Values estimated by a neural network for real and hypothetical materials (not calculations).

Task: estimate the ML-r²SCAN result for YSb3S6 (P63/mcm) (at 300 K).
Answer: 90% thermal conductivity accumulation frequency 120 cm-1

Task: estimate the ML-r2SCAN+rVV10 result for monoclinic GaTeIr₂S₃ (#5) (at 300 kelvin).
Answer: 90% thermal conductivity accumulation frequency 85 cm-1

Q: What does ML-r²SCAN give for orthorhombic InVO₂(TeO₃) (#19) (at 300 kelvin)?
A: The 90% thermal conductivity accumulation frequency is 238 cm-1.

Q: What does ML-r2SCAN+rVV10 give for monoclinic AuGe₂O₅ (#15) (at 300 kelvin)?
A: The 90% thermal conductivity accumulation frequency is 212 cm-1.

Task: estimate the ML-r²SCAN result for monoclinic CeZr₂PS₈ (#4) (at 300 kelvin).
Answer: 90% thermal conductivity accumulation frequency 101 cm-1

Task: estimate the ML-r2SCAN+rVV10 result for triclinic Sr₂Hf₃In₆Te₉ (#1) (at 300 kelvin).
Answer: 90% thermal conductivity accumulation frequency 78 cm-1

Task: estimate the ML-r²SCAN result for cubic Ba₂AlIO₆ (#225) (at 300 kelvin).
Answer: 90% thermal conductivity accumulation frequency 237 cm-1

Q: What does ML-r²SCAN give for BaGaH5 (Pna21) (at 300 K)?
A: The 90% thermal conductivity accumulation frequency is 108 cm-1.

Task: estimate the ML-r²SCAN result for hexagonal BaAs₂O₆ (#193) (at 300 kelvin).
Answer: 90% thermal conductivity accumulation frequency 319 cm-1

Task: estimate the ML-r²SCAN result for tetragonal Cs₄GeS₃ (#139) (at 300 kelvin).
Answer: 90% thermal conductivity accumulation frequency 61.5 cm-1

Task: estimate the ML-r2SCAN+U result for orthorhombic Sr(VO)₂(AsO₄)₂ (#43) (at 300 kelvin).
Answer: 90% thermal conductivity accumulation frequency 204 cm-1

Task: estimate the ML-r²SCAN result for triclinic UTl₂Te₃O₁₂ (#2) (at 300 kelvin).
Answer: 90% thermal conductivity accumulation frequency 342 cm-1

Q: What does ML-r2SCAN+rVV10 give for rhombohedral Bi₂MnSe₄ (at 300 kelvin)?
A: The 90% thermal conductivity accumulation frequency is 98 cm-1.

Q: What does ML-r²SCAN give for SrIn2Se4 (Cccm) (at 300 K)?
A: The 90% thermal conductivity accumulation frequency is 89 cm-1.

Task: estimate the ML-r²SCAN result for monoclinic SrHClF₂ (#11) (at 300 kelvin).
Answer: 90% thermal conductivity accumulation frequency 150 cm-1

Q: What does ML-r2SCAN+U give for rhombohedral Co₂GaCrO₆ (#146) (at 300 kelvin)?
A: The 90% thermal conductivity accumulation frequency is 214 cm-1.

Task: estimate the ML-r2SCAN+rVV10 result for rhombohedral Ag₃TaSe₃Po (#160) (at 300 kelvin).
Answer: 90% thermal conductivity accumulation frequency 44.4 cm-1

Task: estimate the ML-r2SCAN+rVV10 result for rhombohedral ScBr₃ (#148) (at 300 kelvin).
Answer: 90% thermal conductivity accumulation frequency 111 cm-1

Q: What does ML-r²SCAN give for orthorhombic RuSeO₃ (#62) (at 300 kelvin)?
A: The 90% thermal conductivity accumulation frequency is 171 cm-1.

Q: What does ML-r²SCAN give for orthorhombic Si₃CO₄ (#63) (at 300 kelvin)?
A: The 90% thermal conductivity accumulation frequency is 259 cm-1.

Task: estimate the ML-r²SCAN result for tetragonal K₄GeTe₃ (#139) (at 300 kelvin).
Answer: 90% thermal conductivity accumulation frequency 79 cm-1

Q: What does ML-r²SCAN give for monoclinic Y₄Ga₂O₉ (#14) (at 300 kelvin)?
A: The 90% thermal conductivity accumulation frequency is 137 cm-1.

Q: What does ML-r²SCAN give for orthorhombic Ca₂RhO₅ (#62) (at 300 kelvin)?
A: The 90% thermal conductivity accumulation frequency is 201 cm-1.

Task: estimate the ML-r2SCAN+U result for tetragonal MgMnO₂ (#122) (at 300 kelvin).
Answer: 90% thermal conductivity accumulation frequency 178 cm-1

Task: estimate the ML-r²SCAN result for monoclinic C₄H₃N₃O₄ (#14) (at 300 kelvin).
Answer: 90% thermal conductivity accumulation frequency 220 cm-1

Q: What does ML-r²SCAN give for rhombohedral LaIn(BO₃)₂ (#148) (at 300 kelvin)?
A: The 90% thermal conductivity accumulation frequency is 186 cm-1.

Task: estimate the ML-r2SCAN+U result for rhombohedral CaZrF₆ (#148) (at 300 kelvin).
Answer: 90% thermal conductivity accumulation frequency 320 cm-1

Q: What does ML-r2SCAN+U give for orthorhombic Sr₃CdPd₄O₈ (#25) (at 300 kelvin)?
A: The 90% thermal conductivity accumulation frequency is 226 cm-1.

Q: What does ML-r²SCAN give for ZnS2AsP (P3m1) (at 300 K)?
A: The 90% thermal conductivity accumulation frequency is 98 cm-1.

Task: estimate the ML-r2SCAN+rVV10 result for triclinic Ba₅As₂O₂ (#2) (at 300 kelvin).
Answer: 90% thermal conductivity accumulation frequency 168 cm-1

Task: estimate the ML-r²SCAN result for monoclinic CuAs₂ (#14) (at 300 kelvin).
Answer: 90% thermal conductivity accumulation frequency 97 cm-1

Task: estimate the ML-r²SCAN result for monoclinic RaBe(PO₄)F (#9) (at 300 kelvin).
Answer: 90% thermal conductivity accumulation frequency 469 cm-1